ordered ZnSe0.5S0.5 in P-4m2 by ML-r2SCAN -> zero-point energy correction 33.8 meV atom⁻¹
HgLi2Rb2Sb2 in R-3m by ML-r2SCAN+rVV10 -> zero-point energy correction 23.6 meV atom⁻¹
Sr2MgSi2O7 in P-421m by ML-r2SCAN -> zero-point energy correction 80 meV atom⁻¹
In3AgP2S5 in Pbca by ML-r2SCAN+rVV10 -> zero-point energy correction 36.6 meV atom⁻¹
AlOF in P42/m by ML-r2SCAN -> zero-point energy correction 83 meV atom⁻¹
Rh4BaAs6 in C2/c by ML-r2SCAN -> zero-point energy correction 32.1 meV atom⁻¹
AgHg2BTe4 in Pmn21 by ML-r2SCAN -> zero-point energy correction 25.9 meV atom⁻¹
Re2P4N in I4/mmm by ML-r2SCAN -> zero-point energy correction 58.9 meV atom⁻¹
Ge4Sb24Te3WO32 in P63mc by ML-r2SCAN -> zero-point energy correction 50.1 meV atom⁻¹
ordered ZnTeSe0.5S0.5 in C2/m by ML-r2SCAN -> zero-point energy correction 26.4 meV atom⁻¹
Gd2BaSi2O7F2 in P-1 by ML-r2SCAN -> zero-point energy correction 72.4 meV atom⁻¹
Sn3Cu22Zr2O32 in P3m1 by ML-r2SCAN -> zero-point energy correction 62.2 meV atom⁻¹